Estimates for ideal, clean interfaces

YbHg(110)/LaNi2(111) stack by estimated r2SCAN+rVV10 => work per unit area to separate the interface into two free surfaces 1.91 J/m^2
iron(110) coating on B-ended dimolybdenum boride (001) (CuAl2 structure) by estimated r2SCAN+rVV10 (remark: this method has passed no lab check, and failed one on pairs that react) => reversible work per unit area to separate the interface into two free surfaces 4.69 J/m^2
La(111) on ZrC(110) (rock salt structure) by estimated r2SCAN+rVV10 (remark: this method has passed no lab check, and failed one on pairs that react) => reversible work per unit area to separate the interface into two free surfaces 3.43 J/m^2
cobalt(II) oxide (100)/hafnium silicate (110) stack by estimated r2SCAN+rVV10 => work per unit area to separate the interface into two free surfaces 1.07 J/m^2
I4/mcm Hf2Ge(101) on P63mc AlN(10-10) by estimated r2SCAN+rVV10 (remark: this method failed a lab check: work of separation) => work per unit area to separate the interface into two free surfaces 2.09 J/m^2
Cu3Sn(100)/RbHoSe2(10-14) stack by estimated r2SCAN+rVV10 (remark: this method failed a lab check: work of separation) => work per unit area to separate the interface into two free surfaces 0.65 J/m^2
magnesium diboride (10-11)/tellurium(10-10) stack by estimated r2SCAN+rVV10 (remark: this method failed a lab check: work of separation) => work per unit area to separate the interface into two free surfaces 1.44 J/m^2
platinum(111)/α-W(110) stack by estimated r2SCAN+rVV10 => work per unit area to separate the interface into two free surfaces 5.72 J/m^2
chromium dioxide (100)/silver(110) stack by estimated r2SCAN+rVV10 => work per unit area to separate the interface into two free surfaces 1.51 J/m^2
Fm-3m TiC(100) on P4/nmm SnO(001) by estimated r2SCAN+rVV10 (remark: this method failed a lab check: work of separation) => work per unit area to separate the interface into two free surfaces 0.53 J/m^2
lanthanum monoselenide (100)/cadmium telluride (100) stack by estimated r2SCAN+rVV10 (remark: this method failed a lab check: work of separation) => work per unit area to separate the interface into two free surfaces 0.87 J/m^2
HfMo2(110)/Nb3Te(110) stack by estimated r2SCAN+rVV10 => work per unit area to separate the interface into two free surfaces 6.45 J/m^2
SrHg(100)/PtSn(10-10) stack by estimated r2SCAN+rVV10 => work per unit area to separate the interface into two free surfaces 1.75 J/m^2
Pd16S7(110)/RbAgO(101) stack by estimated r2SCAN+rVV10 (remark: this method failed a lab check: work of separation) => work per unit area to separate the interface into two free surfaces 0.69 J/m^2
tantalum diboride (10-12)/tin telluride (110) stack by estimated r2SCAN+rVV10 (remark: this method failed a lab check: work of separation) => work per unit area to separate the interface into two free surfaces 1.72 J/m^2
P42/mnm Ti2N(110) on P63mc PbI2(0001) [4H polytype] by estimated r2SCAN+rVV10 (remark: this method failed a lab check: work of separation) => work per unit area to separate the interface into two free surfaces 1.33 J/m^2
P6222 NbSi2(0001) on Cmcm CaAg(010) by estimated r2SCAN+rVV10 => work per unit area to separate the interface into two free surfaces 1.81 J/m^2
nickel disilicide (110)/calcium orthostannate (101) stack by estimated r2SCAN+rVV10 (remark: this method failed a lab check: work of separation) => work per unit area to separate the interface into two free surfaces 1.51 J/m^2
molybdenum disilicide (001)/iron monosilicide (110) stack by estimated r2SCAN+rVV10 (remark: this method failed a lab check: work of separation) => work per unit area to separate the interface into two free surfaces 3.53 J/m^2
iron diselenide (101)/Cu2ZnSiTe4(001) stack by estimated r2SCAN+rVV10 => work per unit area to separate the interface into two free surfaces 0.79 J/m^2
P6/mmm TiB2(0001) on R-3m Ba3V2O8(0001) by estimated r2SCAN+rVV10 (remark: this method failed a lab check: work of separation) => work per unit area to separate the interface into two free surfaces 0.74 J/m^2
V8N(110)/aluminum arsenide (110) stack by estimated r2SCAN+rVV10 (remark: this method failed a lab check: work of separation) => work per unit area to separate the interface into two free surfaces 2.65 J/m^2
aluminum(001) coating on tungsten trioxide (−101) (monoclinic tungsten trioxide structure) by estimated r2SCAN+rVV10 (remark: this method failed a lab check: a work of adhesion's change between two substrates) => reversible work per unit area to separate the interface into two free surfaces 1.19 J/m^2
niobium carbide (100)/Mo3Te4(10-11) stack by estimated r2SCAN+rVV10 => work per unit area to separate the interface into two free surfaces 0.97 J/m^2